Values estimated by a neural network for materials that may not exist (not simulated directly)

At the ML model of the study of adsorption in HSE06 (starting from r2SCAN's structures) level, the (0 1 0) monoclinic Fe1 O4 Ta1 surface (space group P2/c) shows an adsorption energy of OH by HSE06 of 2.13 eV. At the ML-r2SCAN+rVV10 level, Pm-3m NdCd(100) on P42/mnm GeO2(110) (remark: this method failed a lab check) shows a work of separation of 3.28 J/m². According to ML-r2SCAN+rVV10 with HSE06 band edges, a KTaO3(110)/CuInS2(110) stack has a valence offset (film less substrate) of -2.74 eV. According to ML-r2SCAN+rVV10, monoclinic O14 P2 Sn3 Te2 (space group P2_1) has a bulk modulus of 58 GPa. According to ML-r2SCAN meta-GGA, YGa2Au4Al (space group R-3m) has an estimated band gap of 0.00 eV. According to ML-HSE06 hybrid DFT, SrCl2F8 (space group I-4) has an electronic permittivity of 2.33. At the ML-r2SCAN meta-GGA level, the (110) surface of Zr3B2C3 (space group P2/m) shows a surface energy of 1.76 J/m². At the ML-r2SCAN+U level, tetragonal O6 Ta1 Ti2 (space group P-42_1m) shows an estimated band gap of 0.53 eV. According to ML-r2SCAN meta-GGA, the (102) surface of RbRhSn3 (space group I4mm) has a surface energy of 0.56 J/m². At the ML-r2SCAN+rVV10 with HSE06 band edges level, a Ge2ON2(100)/AlSb(110) stack shows a valence offset (film less substrate) of -2.40 eV. According to ML-r2SCAN meta-GGA, trigonal B5 Cr1 Fe6 Hf1 Ir6 Ni5 (space group P3m1) has an estimated band gap of 0.00 eV. At the ML-r2SCAN meta-GGA level, cubic Ca1 Sr1 Zn2 (space group Fm-3m) shows a shear modulus of 20.8 GPa. At the ML model of the study of adsorption in HSE06+D4 (starting from r2SCAN's structures) level, the (100) surface of K13Fe17O32 (space group I-4) shows an adsorption energy of S by HSE06+D4 of -1.00 eV. At the ML-r2SCAN meta-GGA level, amorphous Fe83B11Zr6 (remark: a learned potential made the glass) shows a formation energy of 0.06 eV/atom. According to ML-r2SCAN with HSE06's shift, non-crystalline HfScOxNy (Hf:Sc = 59:41, O:N = 66:34) (remark: a learned potential made the glass; this method failed a lab check) has an estimated Tauc gap of 3.54 eV. According to ML-r2SCAN meta-GGA, monoclinic As1 Ca2 Cd2 O1 P1 (space group P2_1) (T = 300 K) has an isotopically pure lattice thermal conductivity of 2.09 W/(m K). At the ML-r2SCAN with HSE06's shift level, non-crystalline La0.62Y0.29Al0.06Te0.03O1.515 (remark: a learned potential made the glass; this method failed a lab check) shows an estimated Tauc gap of 4.63 eV. At the ML-DD-RSH-CAM level, N_O in cubic O3 Y2 (space group Ia-3) (remark: further charges may be stable) shows a transition level above valence band (0/-1) of 3.66 eV. At the ML-r2SCAN meta-GGA level, the (10-13) surface of Lu4TlB2 (space group P63/mmc) shows a work function of 3.26 eV. According to ML-HSE06 with spin–orbit coupling, the junction between In0.375Al0.625As and In0.0625Al0.625Ga0.3125Sb, pseudomorphic on InP(001) (remark: this method failed a lab check) has a hole barrier from the first layer into the second of -0.94 eV. According to ML-r2SCAN+U and HSE06, orthorhombic KAlCl3·2H2O (space group Pcca) has a static dielectric constant of 6.01. At the ML-r2SCAN+rVV10 level, triclinic C29H33NdNO2P (space group P1) shows a mean electron effective mass of 8.3 electron masses. At the ML-r2SCAN meta-GGA level, orthorhombic Er2 Fe3 Si5 (space group Ibam) shows a plasma frequency of 1.58 eV. According to ML-r2SCAN+rVV10, a film of SrSnO3(001) on CuGaS2(101) (remark: this method failed a lab check) has a work of separation of 1.11 J/m².